C5H4BrCl2CuN (C2/c) | ML-HSE06 | predicted energy band gap 2.9 eV
O1 Ra1 Se1 Zn1 (Cmcm, no. 63) | ML-r²SCAN (remark: without LO-TO splitting) | highest Γ-point phonon frequency 579 1/cm
(100)-oriented Fr1 In2 Te4 surface (P4/nnc, no. 126), from the bulk band edges | ML-r2SCAN+rVV10 | VBM depth below vacuum 5.5 eV
K1 Pb1 Rh1 S4 (P21/m, no. 11) | ML-r2SCAN+rVV10 | valence-band hole effective mass 1.4 m_0
B1 Ga1 Mn2 O5 (R3m, no. 160) | ML-r2SCAN+U and HSE06 | static dielectric constant 10
Cl8 Cs6 Pb1 (Fm-3m, no. 225) | ML-r2SCAN+rVV10 | electron band mass 1.2 m_0
Ga(010) on LaInO3(100) (orthorhombic perovskite structure) | ML-r2SCAN+rVV10 with HSE06 band edges | E_c − E_F at the interface 1.1 eV
C4H10NO5P (P-1, no. 2) | ML-HSE06 | electronic dielectric constant 2.4